Estimates, from a fitted model

# ML-estimated band gap [eV]; ML-estimated volume per atom [Å³]; ML-estimated highest Γ-point phonon frequency [THz]
Fe₀.₉₂B₀.₀₈O [Pbcm, no. 57] is 1.22 10.13 24.3
BPS is 2.06 14.99 26.3
Eu3Ag1.9Cu0.1Ge2Se8 [I-43d] is 1.99 26.0 7.56
Cs3Dy3FeS7 is 1.75 28.3 10.4
ZnCl₁.₉₈F₀.₀₂ is 6.27 25.5 10.5
BaGaInS4 is 3.49 26.5 12.1
Ga3 Li6 P7 Sr3 is 1.78 19.62 12.6
Pb₀.₉₁Sr₀.₀₉Se is 0.39 29.0 1.90
Br2 Cu1 O6 is 2.82 14.68 27.8
Ga2(SeO4)3 [R-3] is 4.56 13.37 29.4
GaBr5O14 is 4.34 15.17 27.3
Lu0.18Pr0.82VO4 is 3.34 14.35 26.7
ordered Mg₀.₂₅Zn₀.₇₅SnSb₂ is 0.43 31.3 7.83
Co1 Ge1 S3 is 1.73 19.16 13.0
K5Sb3Se7 is 1.69 32.9 6.92
Cs3Sb0.6Bi1.4Br9 is 2.44 38.4 6.11